Estimates, from a fitted model

Columns: ML-estimated ionization potential [eV]; ML-estimated forbidden gap [eV]; ML-estimated formation enthalpy [eV/at.]; ML-estimated volume per atom [Å³]
CH₆NHfBr₃ | 6.50 2.97 -0.74 15.71
Pt₁.₁Sn₀.₉N₂ | 5.23 0.99 0.10 12.57
Ba₃TeI₁₀ | 6.13 1.87 -1.29 43.8
KSe₃ | 4.86 1.61 -0.56 29.5
InAg3P2 | 4.96 0.57 -0.08 18.97
SbAuOF₉ | 9.83 2.47 -1.55 14.73
ordered AlSb₀.₄P₀.₆ | 5.75 1.79 -0.55 23.6
Sn2SeS | 4.91 0.96 -0.49 25.4
cubic F (fluorine) (space group Fm-3m) | 11.71 6.23 -0.16 15.24
InAs₀.₂₉P₀.₇₁ | 5.65 1.10 -0.35 26.0
ZrSe₀.₃₄S₁.₆₆ | 6.80 1.59 -1.72 23.0
SnH₅CI₃Br₂ | 5.91 2.17 -0.30 24.2
ZrS₀.₄₂O₁.₅₈ | 7.33 4.03 -3.42 13.18
GeBr₃ | 7.52 3.85 -0.72 33.8
Te₃Se | 5.43 0.66 -0.04 31.2
Gd0.15Ne0.85 | 10.14 8.79 -1.20 21.2
SnH5CI1.4Br1.6N2 | 5.80 1.93 -0.34 19.12
Fe₆Si₂Se₁₁ | 5.48 0.73 -0.47 20.5
Ga₂As₆Se₉S₃ | 6.03 1.75 -0.31 25.6
Cd₃Si₃MoP₈ | 5.34 1.04 -0.28 19.73
Cu₃B₂PdO₈ | 7.26 1.95 -1.41 10.70
LiSnF₃ | 6.67 4.45 -2.67 14.25
monoclinic BiH₃ (space group C2/m) | 5.40 2.14 0.27 16.27
RuSe0.975S0.975 | 5.45 1.14 -0.63 15.97
K0.6Li1.4NaCuF6 | 8.12 3.12 -2.58 11.85
CdHg₄C₆S₆N₆Cl₄ | 7.18 3.35 -0.04 21.5